ML-r2SCAN+rVV10 shifted to the HSE06 gap predicts that C17H14CuN5S (P-1, no. 2) has a refractive-index anisotropy at 589 nm of 0.49.

ML-r2SCAN+U shifted to the HSE06 gap predicts that AcSO3 (Imma, no. 74) has a refractive-index anisotropy at 589 nm of 0.114.